ML estimates for possibly hypothetical materials (not first-principles results):

We ran ML-r²SCAN on a dilute Se impurity in bcc chromium metal and found that its enthalpy of solution from the pure element is 1.61 eV.
When In₀.₀₆₂₅Ga₀.₉₃₇₅As₀.₇₅Sb₀.₂₅/InAs₁₋ₓPₓ (x = 0.3125), pseudomorphic on In₀.₈₇₅Al₀.₁₂₅As(001) is calculated with ML-HSE06 + spin-orbit coupling (remark: this method failed a lab check), the conduction band offset (second layer relative to the first layer) is -0.14 eV.
When the (10-1) surface of HfZr5C6 (C2/m) is calculated with ML-r²SCAN, the vacuum work function is 4.09 eV.
We ran ML-r2SCAN+U+rVV10 on Na2CeVF8 (P2/m) and found that its heat of formation is -3.53 eV per atom.
We ran ML-r²SCAN on crystalline Y on amorphous HfSiO4 (remark: a learned potential made the glass) and found that its unrelaxed work of separation is 3.64 J m-2.
We ran ML-r2SCAN+rVV10 with HSE06 band edges on P63/mmc Re(0001) on Fm-3m ScN(100) (remark: this method failed a lab check) and found that its ΦBn is -0.04 eV.
We ran ML-r²SCAN on TiCrO₂ (No. 166) and found that its estimated Eg is 0.00 eV.
We ran ML-r2SCAN+rVV10 with HSE06 band edges on Au(111) on a SrO(001) (rock salt type) substrate and found that its ΦBn is 3.25 eV.
We ran ML-r2SCAN and r2SCAN+rVV10 on Al₅In₅Cu₂Se₈S₈ (No. 2) and found that its ε(0) is 9.1.
When Al substituting for Si (AlSi) in ordered Ge₀.₅Si₀.₅ (No. 216) is calculated with ML-DD-RSH-CAM (remark: further charges may be stable), the acceptor ionization energy (0/1-) is 0.02 eV.
We ran ML-r2SCAN+rVV10 with HSE06 band edges on O substituting for In (OIn) in K₂InGaSn₄ (No. 19) (growth conditions most conducive to defect formation) (remark: further charges may be stable) and found that its formation energy ΔEf with the Fermi level at the center of the bandgap is 2.17 eV.
We ran ML-r²SCAN on Ba₃B₂S₆(203̄) surface (No. 12) and found that its VBM depth below vacuum is 4.85 eV.